Surrogate-model predictions

tetragonal MoO2(100)/hexagonal WC(10-10) stack; ML-estimated r2SCAN+rVV10; interface separation energy: 1.7 J/m^2
tetragonal Mo5Si3(110)/cubic Ca3BiN(110) stack; ML-estimated r2SCAN+rVV10 (remark: this method failed a lab check: work of separation); interface separation energy: 1.8 J/m^2
rhombohedral Ba3V2O8(0001)/orthorhombic BiNbO4(010) stack; ML-estimated r2SCAN+rVV10; interface separation energy: 0.8 J/m^2
P-6m2 WC(11-20) on R-3 CaSnO3(10-14); ML-estimated r2SCAN+rVV10 (remark: this method failed a lab check: work of separation); interface separation energy: 2.2 J/m^2
rhombohedral Bi2Te2S(0001)/trigonal Te(10-10) stack; ML-estimated r2SCAN+rVV10; interface separation energy: 0.2 J/m^2
monoclinic MoTe2(001)/rhombohedral MoB2(10-11) stack; ML-estimated r2SCAN+rVV10; interface separation energy: 1.5 J/m^2
orthorhombic perovskite-type LaGaO3(120)–Zn(0001) interface; ML-estimated r2SCAN+rVV10 (remark: this method failed a lab check: a work of adhesion's change between two substrates); work of interfacial separation per unit area: 0.7 J/m^2
cubic HoTl(110)/cubic Ir(100) stack; ML-estimated r2SCAN+rVV10; interface separation energy: 4.5 J/m^2
monoclinic SnNb2O6(100)/monoclinic Ta2O5(100) stack; ML-estimated r2SCAN+rVV10; interface separation energy: 0.2 J/m^2
monoclinic Al2O3(100)/tetragonal ThOTe(001) stack; ML-estimated r2SCAN+rVV10; interface separation energy: 0.3 J/m^2
cubic ZrN(100)/cubic BN(100) stack; ML-estimated r2SCAN+rVV10 (remark: this method failed a lab check: work of separation); interface separation energy: 2.7 J/m^2
P-1 Te3SeO8(001) on C2/m MgV2O6(001); ML-estimated r2SCAN+rVV10; interface separation energy: 0.6 J/m^2